Calculated results with some random noise added

c-Si, C on the Si sublattice with the C_Si substitutional defect as its nearest neighbour by approximate HSE06 -> binding energy for C_Si(0) + C_Si(0) → C_Si–C_Si(0) -1.71 eV
wurtzite ZnO, Zn vacancy beside Si replacing a Zn atom by approximate HSE06 -> reaction energy gain for Si_Zn(+2) + v_Zn(0) → Si_Zn–v_Zn(+2) 0.56 eV
zinc-blende CdTe (F-43m), arsenic atom occupying a tellurium site next to arsenic in place of one tellurium atom by approximate HSE06 (remark: a lower state of As_Te–As_Te(+1) may be missing; the host may rearrange around As_Te(+1)) -> pair binding energy (As_Te(0) + As_Te(+1) → As_Te–As_Te(+1)) 1.12 eV
wurtzite GaN (P63mc), C on Ga's site next to Cd on Ga's site by approximate HSE06 -> complex binding energy, C_Ga(+1) + Cd_Ga(-1) → C_Ga–Cd_Ga(0) 1.19 eV
monoclinic HfO2 (P21/c), substitutional niobium on the hafnium sublattice next to substitutional sulfur on the oxygen sublattice by approximate HSE06 (remark: a level of Nb_Hf–S_O may be missing) -> neutral binding energy -0.16 eV
4H-SiC, complex of the Be-on-Si substitution and Mg substituting for Si at nearest-neighbour separation by approximate HSE06 -> binding energy for all-neutral constituents 0.2 eV
zinc-blende InP, Sn substituting for In beside Si on the In site by approximate HSE06 -> binding energy with the Fermi level at the valence band's top -0.46 eV
m-ZrO2, Mg-on-Zr substitution as a nearest neighbour of an interstitial H atom by approximate HSE06 -> binding energy with the Fermi level at the conduction band's bottom -0.23 eV
quartz (SiO2) (P3221), complex of Zr on the Si site and an extra, interstitial F atom by approximate HSE06 (remark: Zr_Si–F_i can rearrange into a lower defect; F_i can rearrange into a lower defect) -> charge-conserving binding energy for Zr_Si(0) + F_i(-1) → Zr_Si–F_i(-1) 0.89 eV
anatase (TiO2), first-neighbour pair formed by the V_Ti defect and H at an interstitial site by approximate HSE06 (remark: the host may rearrange around v_Ti–H_i(+1); the host may rearrange around v_Ti(0)) -> binding energy of the complex formed via v_Ti(0) + H_i(+1) → v_Ti–H_i(+1) 0.5 eV
β-Ga2O3, zinc substituting for gallium beside hafnium substituting for gallium by approximate HSE06 -> fixed-charge binding energy for Hf_Ga(+1) + Zn_Ga(-1) → Hf_Ga–Zn_Ga(0) 0.07 eV
zinc-blende GaAs (F-43m), complex of S on the As sublattice and an extra H atom between lattice sites at nearest-neighbour separation by approximate HSE06 -> fixed-charge binding energy for S_As(+1) + H_i(-1) → S_As–H_i(0) 1.04 eV
ZrSiO4 (I41/amd), nitrogen at an oxygen site paired with a missing oxygen atom by approximate HSE06 -> binding energy (positive if they attract) (N_O(+1) + v_O(+2) → N_O–v_O(+3)) -0.15 eV
rock-salt MgO, Al on Mg's site next to interstitial H by approximate HSE06 -> binding energy, neutral complex from neutral partners 3.82 eV
wurtzite AlN, Zn_Al-Zr_Al pair by approximate HSE06 -> complex binding energy, Zn_Al(-1) + Zr_Al(0) → Zn_Al–Zr_Al(-1) -0.05 eV
rutile GeO2, V_O-V_O complex by approximate HSE06 -> neutral-state association energy 0.72 eV
beta-Si3N4, C on the Si sublattice next to O at a site normally held by N by approximate HSE06 (remark: the host may rearrange around O_N(-1)) -> binding energy (positive if they attract) (C_Si(-1) + O_N(-1) → C_Si–O_N(-2)) 2.32 eV
hexagonal BN, complex of Be at a B site and C in place of one B atom by approximate HSE06 -> binding energy in the neutral charge state 4.15 eV
HfZrO4 (Pc), nearest-neighbour configuration of a vacancy on the O sublattice and the Sc-on-Hf substitution, an ordered alloy by approximate HSE06 -> binding energy of the pair in charge state -2 -0.07 eV
InGaZnO4 (P2/m), Zn replacing a Ga atom paired with a Ga vacancy, an ordered alloy by approximate HSE06 (remark: Zn_Ga–v_Ga(-4) may not be converged; v_Ga can rearrange into a lower defect) -> fixed-charge binding energy (q = -4) -1.3 eV
rhombohedral LaAlO3, complex of a N_O substitution and Sr at a La site by approximate HSE06 -> charge-conserving binding energy for N_O(-1) + Sr_La(-1) → N_O–Sr_La(-2) -0.03 eV
bixbyite In2O3, Zn on the In sublattice as a nearest neighbour of Zn on the In sublattice by approximate HSE06 -> binding energy at E_F = the conduction band's bottom -0.08 eV